Approximate values from a learned model

When a neutral Ge vacancy in GeMn2Al5 (I4/mmm) (Ge-rich) is calculated with ML-r²SCAN, the formation energy is 0.9 eV.
When BL Sn2PtS6 is calculated with ML-r2SCAN+rVV10 (remark: this method failed a lab check), the ideal work of separation is 0.28 J/m2.
We ran ML-r²SCAN on MnP3 (Im-3, No. 204) and found that its shear modulus G is 87 GPa.
When amorphous NiZnO2 on monolayer MoTe2 is calculated with ML-r2SCAN with hybrid band edges (remark: a learned potential made the glass; this method failed a lab check), the barrier height for electrons going from the semiconductor to the insulator is 0.5 eV.
We ran ML-r2SCAN+rVV10 on AgLaSTe(01-15) (R-3m, No. 166) (from the bulk band edges) and found that its ionization energy is 5.1 eV.
When In3N4Zr (Cmmm, No. 65) is calculated with ML-r²SCAN, the ρ(300 K) is 30 μΩ-cm.
We ran ML-r2SCAN with HSE06 band edges on S vacancy in Li2Al6Ag4Te3S9 (C2) (in the growth that favours it most) (remark: further charges may be stable) and found that its formation energy (EF = Eg/2) is 1.8 eV.
We ran ML-r²SCAN on GaNaSe2 (I4/mcm, No. 140) and found that its B0 is 30 GPa.
When the (010) surface of Ra4Hf4O11 (Amm2) is calculated with ML-r²SCAN, the vacuum work function is 2.6 eV.
We ran ML-r2SCAN+rVV10 on CoF3H4N (Fdd2, No. 43) and found that its predicted bandgap energy is 2.0 eV.
We ran ML-r2SCAN+rVV10 with HSE06 band edges on a tetragonal titanium aluminide (110) contact to cubic boron arsenide (100) (remark: this method failed a lab check) and found that its electron barrier height is 1.3 eV.
When Cmcm YGe3(010) on P63mc GaN(11-20), fit 2 is calculated with ML-r2SCAN+rVV10 with HSE06 band edges (remark: this method failed a lab check), the electron barrier height is 0.8 eV.